Q: What does ML-r²SCAN on a learned potential's paths give for migration of the Ca interstitial in Ca₁₆Si₁₇O₃₄ (space group F-43m, no. 216) (path: the easiest)?
A: The migration energy barrier is 1.8 eV.